formula & space group & method & α_dir(589 nm) [per μm] \\
\hline
Na5Zn3Te4As5 & I41/a, tetragonal & ML-r2SCAN+rVV10 shifted to the HSE06 gap & 7.3 \\
CsK5H6 & C2/m, monoclinic & ML-r2SCAN+rVV10 shifted to the HSE06 gap & 0.0 \\
ordered Ba0.25Sr0.75MoO3 & P4/nmm, tetragonal & ML-r2SCAN+U shifted to the HSE06 gap & 22.4 \\
Fr3Sn(HF2)F6 & C2/c & ML-r2SCAN shifted to the HSE06 gap & 0.0 \\
Cs3Ba2ZnSnBiSb & Cmc21, orthorhombic & ML-r2SCAN+rVV10 shifted to the HSE06 gap & 27.8 \\
C5H6N3NaO7 & P21/m, monoclinic & ML-r2SCAN+rVV10 shifted to the HSE06 gap & 0.0 \\
RbNa3PbO4 & P-1, triclinic & ML-r2SCAN shifted to the HSE06 gap & 0.0 \\
spodiosite-type Ca2CrO4Cl & - & ML-r2SCAN+U shifted to the HSE06 gap & 0.0 \\
CsPbPdF5 & Imma, orthorhombic & ML-r2SCAN shifted to the HSE06 gap & 0.0 \\
Au4SiSe4 & I-42m & ML-r2SCAN+rVV10 shifted to the HSE06 gap & 4.5 \\
Ba6Hf3O10(O2)2 & C2/m & ML-r2SCAN+rVV10 shifted to the HSE06 gap & 0.0 \\
PdCl2 & C2/c & ML-r2SCAN+rVV10 shifted to the HSE06 gap & 0.0 \\
ZnCoAs2O7 & P21/c, monoclinic & ML-r2SCAN+U shifted to the HSE06 gap & 0.0 \\
BaPO3Cl & Pnma, orthorhombic & ML-r2SCAN shifted to the HSE06 gap & 0.0 \\
TiTc3PtO10 & P1, triclinic & ML-r2SCAN shifted to the HSE06 gap & 15.2 \\
NaRhS2 & P21/m, monoclinic & ML-r2SCAN shifted to the HSE06 gap & 0.5 \\
PaF5 (protactinium(V) fluoride) & I4/m, tetragonal & ML-r2SCAN+rVV10 shifted to the HSE06 gap & 0.0 \\
AcUN3 & Pm-3m & ML-r2SCAN shifted to the HSE06 gap & 0.1 \\
AsO2 (arsenic dioxide) & P63mc, hexagonal & ML-r2SCAN+U+rVV10 shifted to the HSE06 gap & 0.0 \\
Ba3Ac2UAs6 & C2/m, monoclinic & ML-r2SCAN shifted to the HSE06 gap + SOC & 33.0 \\
CsCr3S5 & C2/m & ML-r2SCAN shifted to the HSE06 gap & 0.0 \\
BaAl2Te4 & I422, tetragonal & ML-r2SCAN+rVV10 shifted to the HSE06 gap & 0.0 \\
LiSrIBr2 & P21/m & ML-r2SCAN shifted to the HSE06 gap + SOC & 0.0 \\
Sr2YO3F & P4/nmm, tetragonal & ML-r2SCAN shifted to the HSE06 gap & 0.0 \\